Predictions of a model fitted to DFT for known or invented materials (not simulated directly).

[ML-DFT-r2SCAN] amorphous Mg₀.₅₄Hf₀.₄₆OxNy (N/(N+O) = 0.16) (remark: a learned potential made the glass): static relative permittivity = 16.0
[ML-DFT-r2SCAN] bcc W, dilute limit of Ga doping: dissolution energy from the elemental solute = 0.75 eV
[ML-r2SCAN with HSE06 band edges] MoAl₅/Si (100) Schottky junction (remark: this method failed a lab check): electron Schottky barrier = 0.46 eV
[ML-DFT-r2SCAN] Co₄Pd₂B [I4/mcm]: elastic shear modulus = 61 GPa